Approximate values from a learned model for possibly hypothetical materials:

At the ML-r²SCAN+rVV10 level, an I4/mmm In(101)/Pnma SrV₂O₆(100) stack (remark: this method failed a lab check) shows a work of separation of 0.58 J/m^2.

According to ML-r²SCAN+rVV10, a Pm3̄n Nb₃Au(111)/Pm3̄m NdCd(110) stack, fit 4 (remark: this method failed a lab check) has a work of separation of 2.83 J/m^2.

According to ML-r²SCAN+rVV10, Fm-3m LaSe(100) on Fd-3m C(100) (remark: this method failed a lab check) has a work of separation of 2.67 J/m^2.

At the ML-r²SCAN+rVV10 level, a R3̄m Bi₄Se₃(0001)/P2₁/c Sr₂TiO₄(101̄) stack (remark: this method failed a lab check) shows a work of separation of 0.43 J/m^2.

According to ML-r²SCAN+rVV10, a P4/nmm BiOBr(001)/Fd3̄m Si(111) stack, fit 2 (remark: this method failed a lab check) has a work of separation of 0.45 J/m^2.

At the ML-r²SCAN+rVV10 level, a R3̄m NaN₃(011̄2)/Fm3̄m HfO₂(110) stack (remark: this method failed a lab check) shows a work of separation of 0.96 J/m^2.

At the ML-r²SCAN+rVV10 level, Cm ScAl3N4(010) [wurtzite (11-20)] on P4/nmm ZrSiSe(001) (remark: this method failed a lab check) shows a work of separation of 0.50 J/m^2.

According to ML-r²SCAN+rVV10, R3m MoS2(0001) on I-42d AgGaTe2(110), fit 2 (remark: this method failed a lab check) has a work of separation of 0.20 J/m^2.

At the ML-r²SCAN+rVV10 level, a Fm3̄m DyH₂(111)/P6₃/mmc Ta₄AlC₃(0001) stack (remark: this method failed a lab check) shows a work of separation of 2.57 J/m^2.

At the ML-r²SCAN+rVV10 level, a P2₁/m HfTe₃(001)/I4̄2d CdSiAs₂(110) stack (remark: this method failed a lab check) shows a work of separation of 0.28 J/m^2.

At the ML-r²SCAN+rVV10 level, Fd-3m TiW(100) [bcc (100)] on Pnma BaSi2O5(100) (remark: this method failed a lab check) shows a work of separation of 0.63 J/m^2.

According to ML-r²SCAN+rVV10, a Pbcn CaB₂O₄(001)/R3̄ ZnTiO₃(0001) stack (remark: this method failed a lab check) has a work of separation of 0.87 J/m^2.

At the ML-r²SCAN+rVV10 level, a P4₂/mnm TaO₂(100)/P4/mmm TiAlN₂(001) [rock salt (100)] stack (remark: this method failed a lab check) shows a work of separation of 2.32 J/m^2.

At the ML-r²SCAN+rVV10 level, a Pnma Ru₄Si₃(001)/P3̄m1 BaMg₂Sb₂(101̄1) stack (remark: this method failed a lab check) shows a work of separation of 1.58 J/m^2.

According to ML-r²SCAN+rVV10, Fddd Sc2Te3(001) on F-43m GaAs(111)B (remark: this method failed a lab check) has a work of separation of 0.93 J/m^2.

At the ML-r²SCAN+rVV10 level, a Pnma PdGe(011)/P6₃/mmc Ru(101̄1) stack, fit 3 (remark: this method failed a lab check) shows a work of separation of 3.49 J/m^2.